Machine-learning estimates, not calculations

## film of Fm-3m Al(100) on P-3m1 SiTe$_2$(01-11)
surrogate r2SCAN+rVV10 results
work of interfacial separation: 0.96 J m⁻²

## P-31m Ta2N(0001) on Imm2 Cu2GeTe3(121)
surrogate r2SCAN+rVV10 results
work of interfacial separation: 3.26 J m⁻²

## film of Fm-3m Cu(110) on I4/mmm Ba$_2$SnO$_4$(001)
surrogate r2SCAN+rVV10 results
remark: this method failed a lab check: work of separation
work of interfacial separation: 0.95 J m⁻²

## film of Fm-3m NiSi$_2$(110) on I-42d CaGeN$_2$(110)
surrogate r2SCAN+rVV10 results
remark: this method failed a lab check: work of separation
work of interfacial separation: 1.62 J m⁻²

## film of P4/mmm TiAl(110) on F-43m CdTe(100)
surrogate r2SCAN+rVV10 results
remark: this method failed a lab check: work of separation
work of interfacial separation: 1.46 J m⁻²

## Tl2PtCl6(110) covered by AuSn4(110)
surrogate r2SCAN+rVV10 results
remark: this method failed a lab check: work of separation
work of interfacial separation: 0.47 J m⁻²

## P63/mmc Lu(0001) on R-3m NaHF2(11-20)
surrogate r2SCAN+rVV10 results
remark: this method failed a lab check: work of separation
work of interfacial separation: 0.97 J m⁻²

## film of P-3m1 PtSe$_2$(0001) on Pm-3n Nb$_3$Pt(111)
surrogate r2SCAN+rVV10 results
work of interfacial separation: 2.7 J m⁻²

## Co(0001) on a N-terminated antiperovskite-type Ti$_3$AlN(111) substrate
surrogate r2SCAN+rVV10 results
remark: this method has passed no lab check, and failed one on pairs that react
work of separation (WoS): 3.69 J m⁻²

## film of I4/mcm Hf$_2$Ge(112) on P6/mmm CoSn(0001)
surrogate r2SCAN+rVV10 results
work of interfacial separation: 4.05 J m⁻²

## film of P6$_3$/mmc Be(10-10) on P6$_3$mc InN(0001)A
surrogate r2SCAN+rVV10 results
remark: this method failed a lab check: work of separation
work of interfacial separation: 3.12 J m⁻²

## Imm2 Cu2SnTe3(010) on P63/mmc Co(0001)
surrogate r2SCAN+rVV10 results
work of interfacial separation: 1.66 J m⁻²

## film of Pm-3m MgAu(110) on Pnma CaTiO$_3$(100)
surrogate r2SCAN+rVV10 results
remark: this method failed a lab check: work of separation
work of interfacial separation: 1.21 J m⁻²

## film of Pm-3m LuPd(110) on P4$_2$/mmc PtS(101)
surrogate r2SCAN+rVV10 results
remark: this method failed a lab check: work of separation
work of interfacial separation: 2.98 J m⁻²

## film of Fm-3m Pt(100) on Fm-3m Co$_2$MnSi(111)
surrogate r2SCAN+rVV10 results
work of interfacial separation: 5.04 J m⁻²

## Pnnm Pd2B(010) on I4/mcm Mo5Si3(101)
surrogate r2SCAN+rVV10 results
work of interfacial separation: 3.68 J m⁻²

## film of P-6m2 MoP(10-10) on Pnnm PtGe$_2$(101)
surrogate r2SCAN+rVV10 results
work of interfacial separation: 2.08 J m⁻²

## film of Fm-3m Al(111) on Pm-3m Sr$_3$SnO(100)
surrogate r2SCAN+rVV10 results
work of interfacial separation: 1.3 J m⁻²

## film of Fm-3m Ca(100) on P6$_3$/mmc MnSb(10-10)
surrogate r2SCAN+rVV10 results
work of interfacial separation: 1.82 J m⁻²

## P4/mmm NbIr(110) on Im-3m Mo(111)
surrogate r2SCAN+rVV10 results
work of interfacial separation: 4.85 J m⁻²

## film of Fm-3m Au(100) on Fm-3m SnTe(100)
surrogate r2SCAN+rVV10 results
remark: this method failed a lab check: work of separation
work of interfacial separation: 1.26 J m⁻²

## film of Pnnm CrB$_4$(001) on Pnma Ca$_2$Ge(001)
surrogate r2SCAN+rVV10 results
remark: this method failed a lab check: work of separation
work of interfacial separation: 1.98 J m⁻²

## film of Pm-3m TbHg(110) on Pbcn W$_2$C(010)
surrogate r2SCAN+rVV10 results
work of interfacial separation: 3.59 J m⁻²

## film of Fddd TiSi$_2$(001) on P6$_3$/mmc Co(0001)
surrogate r2SCAN+rVV10 results
work of interfacial separation: 4.32 J m⁻²

## film of Pm-3m TlBr(110) on P2$_1$3 RuSi(110)
surrogate r2SCAN+rVV10 results
work of interfacial separation: 0.72 J m⁻²

## Pm-3m PrCd(100) on P4/nmm CuMnAs(100)
surrogate r2SCAN+rVV10 results
work of interfacial separation: 2.24 J m⁻²

## Ag(111) on a zircon-type ScPO$_4$(100) substrate
surrogate r2SCAN+rVV10 results
remark: this method failed a lab check: a work of adhesion's change between two substrates
work of separation (WoS): 0.56 J m⁻²

## Pm-3m TlCl(110) on Cmce LaOS(201)
surrogate r2SCAN+rVV10 results
work of interfacial separation: 0.67 J m⁻²

## film of Cmcm Zr$_3$AlN(001) on F-43m CdS(110)
surrogate r2SCAN+rVV10 results
remark: this method failed a lab check: work of separation
work of interfacial separation: 2.05 J m⁻²

## film of Pnma Co$_2$Si(001) on Pm-3m PrMg(100)
surrogate r2SCAN+rVV10 results
work of interfacial separation: 3.12 J m⁻²

## film of Pnma Co$_2$Si(101) on Pbcn Rh$_2$O$_3$(010)
surrogate r2SCAN+rVV10 results
remark: this method failed a lab check: work of separation
work of interfacial separation: 3.4 J m⁻²

## film of Fm-3m Co(100) on Pm-3n Nb$_3$Au(100)
surrogate r2SCAN+rVV10 results
work of interfacial separation: 4.01 J m⁻²